Learned estimates of DFT results for known or invented materials (not first-principles results):

Al1 Fe1 La2 O6 (space group C2/m), at 300 K / ML-r2SCAN+U / isotopically pure lattice thermal conductivity 4.6 W/(m K)
K2TiO2Te (space group Cmcm), temperature: 300 / ML-r²SCAN / mean lattice thermal conductivity with one isotope of each element at 300 K by the Boltzmann equation in r2SCAN 2.33 W/(m K)
At1 Li6 P1 S5 (space group Cc), at 300 K / ML-r²SCAN / isotopically pure lattice thermal conductivity 1.33 W/(m K)
Cu6 Ga1 In3 Lu2 O12 (space group P3̄1m), at 300 K / ML-r2SCAN+U / isotopically pure lattice thermal conductivity 12.1 W/(m K)
Be15 Fe1 S16 (space group I4̄3m) / ML-r²SCAN / mean lattice thermal conductivity with one isotope of each element at 300 K by the Boltzmann equation in r2SCAN 45 W/(m K)
Ga2 Mg1 O8 Se2 (space group C2), temperature: 300 / ML-r²SCAN / mean lattice thermal conductivity with one isotope of each element at 300 K by the Boltzmann equation in r2SCAN 2.87 W/(m K)
Ba2 I2 Se1 (space group P3̄m1) / ML-r2SCAN+rVV10 / mean lattice thermal conductivity with one isotope of each element at 300 K by the Boltzmann equation in r2SCAN 1.39 W/(m K)
Ca1 O5 Pt1 Si1 (space group P1̄), at 300 K / ML-r²SCAN / isotopically pure lattice thermal conductivity 5.9 W/(m K)
Ag2 Mg1 Se4 Si1 (space group I4̄2m) / ML-r2SCAN+rVV10 / mean lattice thermal conductivity with one isotope of each element at 300 K by the Boltzmann equation in r2SCAN 0.67 W/(m K)
Se1 Sn1 (space group Pbca), temperature: 300 / ML-r²SCAN / mean lattice thermal conductivity with one isotope of each element at 300 K by the Boltzmann equation in r2SCAN 1.30 W/(m K)
Ce5Cu2Th2O16 (space group Fddd), at 300 K / ML-r2SCAN+U / isotopically pure lattice thermal conductivity 4.1 W/(m K)
In1 K3 O3 (space group C2/m), at 300 K / ML-r²SCAN / isotopically pure lattice thermal conductivity 1.40 W/(m K)
ordered CdSe₀.₅S₀.₅ (space group I4̄2d), at 300 K / ML-r²SCAN / isotopically pure lattice thermal conductivity 7.3 W/(m K)
Ga2 Mg3 N4 (space group Pnna) / ML-r²SCAN / mean lattice thermal conductivity with one isotope of each element at 300 K by the Boltzmann equation in r2SCAN 6.9 W/(m K)
Al6 Cr2 Ir1 O18 Sc3 (space group Pmn2₁), at 300 K / ML-r2SCAN+U / isotopically pure lattice thermal conductivity 10.0 W/(m K)
Ca3ZnS4 (space group I-42m), temperature: 300 / ML-r2SCAN+rVV10 / mean lattice thermal conductivity with one isotope of each element at 300 K by the Boltzmann equation in r2SCAN 4.6 W/(m K)
In3AsSe2S4 (space group P-1) / ML-r2SCAN+rVV10 / mean lattice thermal conductivity with one isotope of each element at 300 K by the Boltzmann equation in r2SCAN 1.14 W/(m K)
La1 Mg1 O1 Sb1 (space group P4/nmm), at 300 K / ML-r²SCAN / isotopically pure lattice thermal conductivity 5.2 W/(m K)
LaVN3 (space group C2/m), temperature: 300 / ML-r²SCAN / mean lattice thermal conductivity with one isotope of each element at 300 K by the Boltzmann equation in r2SCAN 5.7 W/(m K)
As2 Cs1 Ga3 S2 (space group Pcca) / ML-r²SCAN / mean lattice thermal conductivity with one isotope of each element at 300 K by the Boltzmann equation in r2SCAN 2.95 W/(m K)
Cs2 Ge1 Mg1 Te4 (space group I4̄2m) / ML-r2SCAN+rVV10 / mean lattice thermal conductivity with one isotope of each element at 300 K by the Boltzmann equation in r2SCAN 1.08 W/(m K)
C1 Ge1 O7 Rb1 Tl5 (space group P1̄), at 300 K / ML-r²SCAN / isotopically pure lattice thermal conductivity 0.48 W/(m K)
Br1 Cl2 Mg1 Na1 (space group I4̄2d), at 300 K / ML-r2SCAN+rVV10 / isotopically pure lattice thermal conductivity 1.12 W/(m K)
Cs2MgTe2 (space group Ibam), temperature: 300 / ML-r2SCAN+rVV10 / mean lattice thermal conductivity with one isotope of each element at 300 K by the Boltzmann equation in r2SCAN 0.70 W/(m K)